Crystal; Symmetry; Functional; Hole density of states mass [m_e]
Sr2MgAs2; Ibam; ML-r2SCAN+rVV10; 0.93